{"compound": "Pd7SnSi2", "space_group": "I4/mmm", "system": "(101) facet", "method": "ML-r2SCAN", "adsorption energy of O by r2SCAN [eV]": 0.7}
{"compound": "Mg2ScAs3S8", "space_group": "R-3m", "system": "(10-17) facet", "method": "ML-RPBE", "adsorption energy of H by RPBE [eV]": 0.3}
{"compound": "TiN (titanium nitride)", "space_group": "Pmmm", "system": "(013) facet", "method": "an ML model of the study of adsorption in HSE06 (starting from r²SCAN's structures)", "adsorption energy of O by HSE06 [eV]": -0.8}
{"compound": "Rh6Pt2B8IBr2", "space_group": "P31m", "system": "(0001) facet", "method": "an ML model of the study of adsorption in HSE06+D4 (starting from r²SCAN's structures)", "adsorption energy of S by HSE06+D4 [eV]": 0.3}
{"compound": "Pt6AgGa5", "space_group": "Cmmm", "system": "(010) facet", "method": "ML-RPBE", "adsorption energy of O by RPBE [eV]": 1.3}
{"compound": "Zr2Pt2In", "space_group": "P4/mbm", "system": "(201) facet", "method": "an ML model of the study of adsorption in HSE06 (starting from r²SCAN's structures)", "adsorption energy of OH by HSE06 [eV]": -1.7}
{"compound": "RhLa5Ge2", "space_group": "P4/mmm", "system": "(112) surface", "method": "ML-RPBE", "adsorption energy of H by RPBE [eV]": -0.8}
{"compound": "Li2SnS3", "space_group": "Cc", "system": "(010) facet", "method": "ML-RPBE", "adsorption energy of OH by RPBE [eV]": 0.7}
{"compound": "P2S5 (phosphorus pentasulfide)", "space_group": "Cmcm", "system": "(023) facet", "method": "an ML model of the study of adsorption in HSE06 (starting from r²SCAN's structures)", "adsorption energy of H by HSE06 [eV]": 1.0}
{"compound": "Ba6MgNi2W3O18", "space_group": "I4/mmm", "system": "(101) facet", "method": "ML-RPBE", "adsorption energy of CO by RPBE [eV]": -0.5}
{"compound": "PtCu3Au2", "space_group": "Cmmm", "system": "(041) facet", "method": "ML-RPBE", "adsorption energy of C by RPBE [eV]": 3.1}
{"compound": "β-strontium imide", "system": "(101) facet", "method": "an ML model of the study of adsorption in HSE06 (starting from r²SCAN+rVV10's structures)", "adsorption energy of H by HSE06 [eV]": 0.0}